Estimates for ideal, clean interfaces

[surrogate r²SCAN+rVV10] RuAl(100) (Pm-3m) on top of TiTc(111) (Pm-3m): work of separation = 5.76 J/m²
[surrogate r²SCAN+rVV10] Ta-terminated Ta2AlC(0001)–Ce(111) interface (remark: this method has passed no lab check, and failed one on pairs that react): work of separation = 3.59 J/m²
[surrogate r²SCAN+rVV10] CaSb2O6(10-11) (P-31m) on top of CsO(011) (Immm): work of separation = 0.51 J/m²
[surrogate r²SCAN+rVV10] Pt2Si(101) (I4/mmm) on top of TaSi2(0001) (P6422): work of separation = 3.49 J/m²